| Formula | Functional | Remark | Work of separation [J m-2] |
|---|---|---|---|
| B$_{27}$-TiB(001)/cubic ZrC(100) interface | ML-r2SCAN+rVV10 | this method failed a lab check | 3.55 |
| cubic ZrC(100)/TiO$_{2}$(100) [P4$_{2}$/mnm] interface, lattice match 3 | ML-r2SCAN+rVV10 | this method failed a lab check | 0.83 |
| trigonal MgI$_{2}$(0001)/tetragonal ZnSiAs$_{2}$(100) interface | ML-r2SCAN+rVV10 | this method failed a lab check | 0.19 |
| orthorhombic La$_{2}$TiO$_{5}$(100)/tetragonal CuInSe$_{2}$(110) interface | ML-r2SCAN+rVV10 | this method failed a lab check | 1.19 |
| L-Mg$_{2}$NF(001)/rhombohedral GeSb$_{2}$Te$_{4}$(0001) interface | ML-r2SCAN+rVV10 | this method failed a lab check | 0.36 |
| fcc Pt(100)/tetragonal CuGaSe$_{2}$(110) interface | ML-r2SCAN+rVV10 | this method failed a lab check | 2.31 |
| cubic ScAuSn(110)/cubic BAs(110) interface | ML-r2SCAN+rVV10 | this method failed a lab check | 1.74 |
| P-3m1 SrMg2Sb2(0001) on Fm-3m BaS(100) | ML-r2SCAN+rVV10 | this method failed a lab check | 0.68 |
| rhombohedral Sb$_{2}$Te$_{3}$(0001)/rhombohedral SbI$_{3}$(0001) interface | ML-r2SCAN+rVV10 | this method failed a lab check | 0.23 |
| orthorhombic InSbS$_{3}$(001)/cubic BaF$_{2}$(111) interface, lattice match 3 | ML-r2SCAN+rVV10 | this method failed a lab check | 0.29 |
| rock-salt TbN(100)/cubic RbF(100) interface | ML-r2SCAN+rVV10 | this method failed a lab check | 0.50 |
| cubic AgCl(110)/cubic MgAg(110) interface, lattice match 3 | ML-r2SCAN+rVV10 | this method failed a lab check | 1.50 |
| hexagonal NbN(10-10)/cubic ScAs(100) interface, lattice match 2 | ML-r2SCAN+rVV10 | this method failed a lab check | 0.97 |
| R-3c TeO3(01-12) on R-3m Ge4As2Te7(0001) | ML-r2SCAN+rVV10 | this method failed a lab check | 1.32 |
| orthorhombic Ca$_{3}$VN$_{3}$(100)/hexagonal Si$_{3}$N$_{4}$(11-20) interface | ML-r2SCAN+rVV10 | this method failed a lab check | 2.71 |
| cubic InP(110)/orthorhombic Ta$_{3}$N$_{5}$(001) interface | ML-r2SCAN+rVV10 | this method failed a lab check | 0.93 |
| P4132 Ta3Al2C(100) on P6322 CaTa4O11(11-20) | ML-r2SCAN+rVV10 | this method failed a lab check | 2.33 |
| cubic NdSe(100)/rhombohedral Sb$_{2}$Te$_{3}$(0001) interface | ML-r2SCAN+rVV10 | this method failed a lab check | 0.84 |
| tetragonal Sn(100)/cubic LiZn(111) interface | ML-r2SCAN+rVV10 | this method failed a lab check | 1.26 |
| orthorhombic Ru$_{5}$Si$_{3}$(010)/fluorite CaF$_{2}$(111) interface | ML-r2SCAN+rVV10 | this method failed a lab check | 0.58 |
| P21/m MoTe2(001) on Fm-3m Rb2Se(110) | ML-r2SCAN+rVV10 | this method failed a lab check | 0.30 |
| rhombohedral Bi$_{4}$Te$_{3}$(10-14)/tetragonal Sr$_{3}$SiO$_{5}$(101) interface | ML-r2SCAN+rVV10 | this method failed a lab check | 0.78 |
| rhombohedral Bi(01-12)/cubic ZnSe(111)A interface | ML-r2SCAN+rVV10 | this method failed a lab check | 0.44 |
| fluorite CaF$_{2}$(110)/rhombohedral CaCO$_{3}$(10-14) interface | ML-r2SCAN+rVV10 | this method failed a lab check | 0.94 |
| orthorhombic GeS(100)/tetragonal Cu$_{2}$HgGeS$_{4}$(110) interface | ML-r2SCAN+rVV10 | this method failed a lab check | 0.38 |
| cubic LaRh$_{2}$(111)/cubic KCl(100) interface | ML-r2SCAN+rVV10 | this method failed a lab check | 0.58 |
| rhombohedral NaInSe$_{2}$(10-14)/tetragonal BaSe$_{3}$(100) interface | ML-r2SCAN+rVV10 | this method failed a lab check | 0.42 |
| tetragonal Ba$_{2}$SnO$_{4}$(001)/rhombohedral AlF$_{3}$(0001) interface | ML-r2SCAN+rVV10 | this method failed a lab check | 0.37 |
| B2 HoRh(111)/zinc-blende BeTe(110) interface | ML-r2SCAN+rVV10 | this method failed a lab check | 1.83 |
| P42/nmc ZrO2(001) on I4/mmm K2HgO2(001) | ML-r2SCAN+rVV10 | this method failed a lab check | 0.24 |
| hexagonal Nb$_{2}$AlC(0001)/tetragonal Ga$_{2}$AsP(112) [zincblende (110)] interface, lattice match 4 | ML-r2SCAN+rVV10 | this method failed a lab check | 3.18 |
| trigonal Cs$_{2}$PtC$_{2}$(10-10)/cubic Si(100) interface, lattice match 3 | ML-r2SCAN+rVV10 | this method failed a lab check | 0.57 |